Rough figures, taken from calculations and perturbed at random.

The approximate r2SCAN meta-GGA prediction for the segregation energy per defect of a 2-fold supercell of the (10-12) ruthenium grain boundary with sulfur occupying interstice 2 is -1.01 eV.
The approximate r2SCAN (VASP, on a learned potential's structure, cutoff ev: 450, mesh ang: 32, semicore: True) data give the segregation energy per defect for the second configuration of the Mo Σ7(123) GB with C segregated to both interstitial site 1 and the tight substitutional site as -1.76 eV.
With approximate LDA (VASP, mesh ang: 32), the segregation energy per defect for the Co Σ27(115) GB with Si segregated to the small-volume substitutional site is 0.49 eV.
Question: For Mo Σ11(113) GB + C_i (site 1) + S_i (site 3) + Mo vacancy (loose site), what is the segregation energy per defect in approximate LDA (Quantum ESPRESSO, on a learned potential's structure)? Answer: -0.94 eV.
The approximate LDA (Quantum ESPRESSO, on a learned potential's structure, mesh ang: 48) result for the segregation energy per defect of a Σ3(111) grain boundary in Ir with P for its roomy atom, in a 3-fold cell is about -0.4 eV.
The approximate r2SCAN (VASP, on a learned potential's structure, mesh ang: 32) functional places the segregation energy per defect for the B-segregated Σ13(510) tungsten grain boundary (interstitial position 1) at about -3.97 eV.
For the Ru (10-12) GB + C interstitial (site #3), approximate r2SCAN (Ansatz, on a learned potential's structure, mesh ang: 32) gives the segregation energy per defect as about 0.07 eV.
For a (10-14) grain boundary in Ru, second form, with C in hole 2 and C in hole 3 and C for its tight atom, we find the approximate r2SCAN (Ansatz, on a learned potential's structure, mesh ang: 32) segregation energy per defect to be about -1.23 eV.
Within approximate r2SCAN (VASP, on a learned potential's structure, cutoff ev: 450, grain ang: 14, mesh ang: 32, relaxed ang: 9, semicore: True), the segregation energy per defect for a (10-11) grain boundary in Ru with O at interstitial sites 1 and 2 comes to -2.0 eV.
The table lists the approximate r2SCAN (VASP, on a learned potential's structure, cutoff ev: 450, mesh ang: 32, semicore: True) segregation energy per defect for a Σ11(332) grain boundary in Rh, second form, with S in hole 1, in a 2-fold cell as about -2.6 eV.
We report the approximate LDA (Quantum ESPRESSO, on a learned potential's structure, grain ang: 13.5, mesh ang: 42, relaxed ang: 9) segregation energy per defect for the (10-11) ruthenium grain boundary containing a substitutional sulfur impurity at its compact site as about -1.29 eV.
Q: What is the approximate r2SCAN meta-GGA segregation energy per defect for a (10-13) ruthenium grain boundary with the atom at the spacious site removed? A: -0.05 eV.
The approximate r2SCAN (VASP, on a learned potential's structure, cutoff ev: 450, mesh ang: 32) value of the segregation energy per defect for a Σ5 twist (100) grain boundary in Cu with S in hole 2 and S in hole 3 and C for its roomy atom and its tight atom taken out is about -0.66 eV.
Property: segregation energy per defect; system: a Σ27(115) copper grain boundary with the atom at its large-volume site removed; approximate r2SCAN meta-GGA value: about -0.2 eV.
In the approximate LDA (VASP, on a learned potential's structure, mesh ang: 32) description of the Mo Σ5(310) GB with O inserted into cavity 3, the segregation energy per defect is -1.84 eV.
